Estimated by a model fitted to DFT

When Ag(001) in contact with La2SiO5(−101) is calculated with surrogate r2SCAN+rVV10 (remark: this method failed a lab check: a work of adhesion's change between two substrates), the W_sep is 0.7 J m-2.
When a P-3m1 SrMg2Bi2(10-11)/Pnma SnSe(100) junction is calculated with surrogate r2SCAN+rVV10, the W_sep is 0.5 J m-2.
We ran surrogate r2SCAN+rVV10 on a Fm-3m Ag(111)/R-3m B6As(0001) junction (remark: this method failed a lab check: work of separation) and found that its W_sep is 2.2 J m-2.
When a Pm-3n W(110)/Pnma Ca2GeO4(100) junction is calculated with surrogate r2SCAN+rVV10 (remark: this method failed a lab check: work of separation), the W_sep is 1.7 J m-2.
When a Fd-3m Ti2C(110)/Pnma ScAlO3(100) junction is calculated with surrogate r2SCAN+rVV10 (remark: this method failed a lab check: work of separation), the W_sep is 2.2 J m-2.
We ran surrogate r2SCAN+rVV10 on an Ama2 Sr2GeSe4(010)/Pnma Sr3SiO(100) junction and found that its W_sep is 1.5 J m-2.